formula; method; remark; n-type SBH [eV]
TiB₂ on Si (110), with Sb segregation; ML-r2SCAN with HSE06 band edges; this method failed a lab check; 0.27
TiRu on GaN (10-10); ML-r2SCAN with HSE06 band edges; this method failed a lab check; 0.64
MgAg on Si (111), with Ca segregation; ML-r2SCAN with HSE06 band edges; this method failed a lab check; 0.52
Sc₃RuC₄ on β-Ga₂O₃ (100); ML-r2SCAN with HSE06 band edges; this method failed a lab check; 0.00